Estimates, from a fitted model

# ML-estimated energy gap [eV]; ML-estimated shear modulus G [gigapascals]
YKSiS₄ = 3.63 15.7
Dy3InNiSe7 = 1.22 27.8
Sn₀.₃₈In₀.₆₂Te = 0.44 16.4
cubic HfK₂Br₆ (Fm3̄m, No. 225) = 3.87 7.4
Ba₆Fe₂Sn₀.₂₅Ge₀.₇₅Se₁₁ = 1.01 17.7
BiCrSe₃ = 0.38 24.7
Ca₃SbBr₃ = 2.77 20.2
orthorhombic ErSBr (Pnma, No. 62) = 3.77 16.4
InCl₃O₉ = 6.18 10.6
F = 6.13 3.52
Nb₃Ca₃Lu₂HO₁₄ = 4.09 61
K2CoI6 = 1.60 5.5
TiN0.1O1.9 = 2.92 81
ZrPbO4 = 2.91 56
MoAg₂S₄ = 1.81 10.3
La1.99Eu0.01O2Se = 3.75 49.4
BaSe₀.₉₈S₀.₀₂ = 3.49 23.2
tetragonal AgBS₂ (I4̄2d, No. 122) = 3.45 26.7
SnPt₂Se₄ = 0.83 28.0
Ag₅Ti₂KO₇ = 2.27 18.7
Na₀.₃₇₅Li₀.₈₇₅Cr₇.₂₅Pb₃.₅Se₁₅ = 0.74 26.7
Fe₀.₈₆Zn₀.₁₄GeO₂ = 2.05 36.5
K₀.₉₇Mg₀.₀₃AgC₂N₂ = 4.07 7.0
ZnMg₃S₂F₄ = 5.12 49.1
Na2La2Cd3Ge2S11 = 2.96 20.2
B₀.₇Au₀.₃PO₄ = 3.08 29.0
Ba₃Fe₂V₄O₁₆ = 1.73 33.8
Li3In4Ni2Bi3S14 = 1.23 24.2
K₂AsBr₃O₂ = 3.89 6.6
Zn4Sb2I3 = 2.07 14.7
CaZrO₀.₂Se₂.₈ = 1.46 32.0
ClCs₆InTe₄ = 2.59 6.4